At the ML-r²SCAN+rVV10 level, a-Hf0.51Zn0.25Ga0.24O0.92N0.47 (remark: a learned potential made the glass) shows a Young's modulus of 133 GPa.

According to ML-r²SCAN+rVV10, a-Te60Al29Sb11 (remark: a learned potential made the glass) has a Young's modulus of 25.5 GPa.

According to ML-r²SCAN+rVV10, a-Mg0.59Zn0.41O0.29N0.47 (remark: a learned potential made the glass) has a Young's modulus of 109 GPa.

At the ML-r²SCAN+rVV10 level, a-Al2O3-B2O3 (molar ratio 92:8) (remark: a learned potential made the glass) shows a Young's modulus of 157 GPa.

At the ML-r²SCAN+rVV10 level, amorphous Ge27Se42Sc31 (remark: a learned potential made the glass) shows a Young's modulus of 52.1 GPa.

At the ML-r²SCAN+rVV10 level, amorphous B68Te32 oxynitride with 19% N (remark: a learned potential made the glass) shows a Young's modulus of 50.3 GPa.

At the ML-r²SCAN+rVV10 level, a-Te41Al33Se16As10 (remark: a learned potential made the glass) shows a Young's modulus of 29.0 GPa.

According to ML-r²SCAN+rVV10, a-S40La33Te27 (remark: a learned potential made the glass) has a Young's modulus of 40.8 GPa.